crystal; symmetry; system; theory; remark; result
SrPb₃S₄; P4/mmm, No. 123; -; ML-r2SCAN+rVV10; -; formation energy -1.1 eV per atom
BaSi₆ON₈; Imm2, No. 44; Mn-on-Si substitution (Mn_Si); ML-r2SCAN with HSE06 band edges; further charges may be stable; transition level above valence band (+1/0) 1.6 eV